# Output of a DFT surrogate for known or invented materials (not first-principles results)

formula, space group, method, efficiency of an ideal solar cell 0.5 μm thick by direct absorption [%]
orthorhombic TeWO4, Cmmm, ML-r2SCAN+U shifted to the HSE06 gap, 10.1
Ba2HoBiO6, C2/m, ML-r2SCAN shifted to the HSE06 gap, 0.2